{"formula": "cubic Cd27TeS26", "sg": "F-43m", "xc": "ML-HSEsol", "formation energy per atom [eV/atom]": -0.76}
{"formula": "interface of β-(Al0.25Ga0.75)2O3 with β-Al0.5In0.5GaO3, (−201) orientation, at the in-plane lattice constant of β-Al1.25Ga0.75O3", "xc": "an ML model of a dielectric-dependent hybrid+SOC", "remark": "this method failed a lab check", "barrier height for holes going from β-Al0.5Ga1.5O3 to β-Al0.5In0.5GaO3 [eV]": -0.51}
{"formula": "MgCd2SeS2", "sg": "Cc", "xc": "ML-r2SCAN+rVV10", "formation energy per atom [eV/atom]": -1.04}
{"formula": "amorphous S25Ga4Te71", "xc": "ML-r2SCAN+D3", "remark": "a learned potential made the glass", "formation energy E_f [eV/atom]": 0.04}
{"formula": "hexagonal ytterbium cobalt hydride (YbCoH3)", "sg": "P63/mmc", "xc": "ML-DFT (r2SCAN)", "modulus of rigidity (G) [GPa]": 57}
{"formula": "HfW3Cl10", "sg": "C2/m", "xc": "ML-r2SCAN+rVV10", "modulus of rigidity (G) [GPa]": 7.9}
{"formula": "orthorhombic lithium calcium vanadium oxide (Li11Ca3V3O18)", "sg": "Pccn", "xc": "ML-DFT (r2SCAN)", "modulus of rigidity (G) [GPa]": 36.9}
{"formula": "a-GeAs (atomic ratio Ge:As = 65:35)", "xc": "ML-r2SCAN+rVV10", "remark": "a learned potential made the glass", "mass density [g/cm³]": 5.18}